Estimates, from a fitted model

Columns: ML-estimated bandgap [electron-volts]; ML-estimated static dielectric constant; ML-estimated incompressibility [GPa]; ML-estimated thermal conductivity [W/(cm K)]; ML-estimated Debye temperature Θ_D [K]
K2MnH9 3.54 5.8 18.2 0.0227 347
Ba0.95Eu0.05BiClO2 3.59 13.2 40.6 0.0118 199
NbBiH6S8 [P21/c, #14] 1.78 12.7 18.0 0.0099 207
LiMgAs0.54V0.46O4 3.55 8.2 90 0.0282 582
Ga0.8Sb1.2Se0.3 0.59 16.5 45.6 0.0362 233
LaNaTe2 2.33 14.1 28.0 0.0158 179
K0.18Na0.82CrO2 [Pna21, #33] 2.82 10.6 134 0.0395 617
K2MgSe6Ge2 [P4/ncc, #130] 2.09 9.1 19.8 0.0079 181
RbYS0.5Se1.5 3.30 10.6 41.3 0.0211 247
LuAs4Se7 1.21 39.1 34.3 0.0104 198
Li5Al0.92Ga0.08Se4 3.62 8.5 35.6 0.0234 304
K2Ca4Eu2Nb6O23 3.19 29.5 117 0.0205 444
KCaBF6 10.61 5.6 30.9 0.0199 313
Cu1.74Ag0.26ZnSnSe4 1.00 12.2 59 0.0225 241
Ce3Ag0.81As0.08Sn0.92S7 1.96 15.7 61 0.0092 261
SeRuO 1.18 17.3 201 0.092 455